ML-r2SCANh gives CuGa3P2Te2 in P-4m2 a static εr of 12.